Estimated by a model fitted to DFT

Calculations on the hexagonal TaB<sub>2</sub>(10-12)/h-YInO<sub>3</sub>(10-10) interface with ML-r2SCAN+rVV10 (remark: this method failed a lab check: work of separation) yield a W<sub>sep</sub> of 2.58 J/m².
Calculations on the hexagonal LiPd(10-10)/orthorhombic Ca<sub>2</sub>Si(100) interface with ML-r2SCAN+rVV10 (remark: this method failed a lab check: work of separation) yield a W<sub>sep</sub> of 1.91 J/m².